Within ML-r2SCAN+U+rVV10 shifted to the HSE06 gap, rhombohedral sodium lithium scandium chloride (Na2LiScCl6) [R3] is found to have a zero-frequency electronic refractive index of 1.7.

monoclinic potassium strontium manganese chloride (KSrMnCl5) [C2/c] was studied in ML-r2SCAN+U+rVV10 shifted to the HSE06 gap, where its zero-frequency electronic refractive index equals 1.6.